Surrogate-model predictions

* Co(0001) on a Sn-terminated CaSnO3(010) (orthorhombic perovskite structure) substrate: ML-estimated r2SCAN+rVV10 (remark: this method failed a lab check: a work of adhesion's change between two substrates) work of separation 1.99 J/m²
* LaRu2(111)/HfB12(111): ML-estimated r2SCAN+rVV10 work of separation 4.97 J/m²
* La(111) on LiNbO3(11−20) (lithium niobate structure): ML-estimated r2SCAN+rVV10 (remark: this method failed a lab check: a work of adhesion's change between two substrates) work of separation 1.9 J/m²
* MoB2(10-14)/Na2PtO2(011): ML-estimated r2SCAN+rVV10 (remark: this method failed a lab check: work of separation) work of separation 0.97 J/m²
* LuS(100)/PdS2(001): ML-estimated r2SCAN+rVV10 (remark: this method failed a lab check: work of separation) work of separation 1.78 J/m²
* V3Sn(100)/Ti6O(10-10): ML-estimated r2SCAN+rVV10 work of separation 4.27 J/m²
* TiSi(210)/Rh(111): ML-estimated r2SCAN+rVV10 work of separation 4.64 J/m²
* Pm-3m ZrIr3(100) on Cc Ga2Se3(010): ML-estimated r2SCAN+rVV10 (remark: this method failed a lab check: work of separation) work of separation 2.46 J/m²
* MoSi2(001)/NdSb(100): ML-estimated r2SCAN+rVV10 work of separation 1.81 J/m²
* BaAg5(10-10)/Ba2ZrO4(110): ML-estimated r2SCAN+rVV10 (remark: this method failed a lab check: work of separation) work of separation 0.89 J/m²
* Ti5Si3(0001)/GaSe(0001) [P63/mmc]: ML-estimated r2SCAN+rVV10 (remark: this method failed a lab check: work of separation) work of separation 0.85 J/m²
* Fm-3m PbF2(110) on I4/m Ba2CaWO6(112): ML-estimated r2SCAN+rVV10 work of separation 1.34 J/m²
* P-3m1 NiTe2(0001) on Fm-3m YN(100): ML-estimated r2SCAN+rVV10 (remark: this method failed a lab check: work of separation) work of separation 0.79 J/m²
* PdSb2(100)/AuSn4(010): ML-estimated r2SCAN+rVV10 work of separation 0.88 J/m²
* TmAu(100)/Nb21S8(100): ML-estimated r2SCAN+rVV10 work of separation 2.91 J/m²
* Cu(001) on Al2SiO5(001) (andalusite structure): ML-estimated r2SCAN+rVV10 (remark: this method failed a lab check: a work of adhesion's change between two substrates) work of separation 0.83 J/m²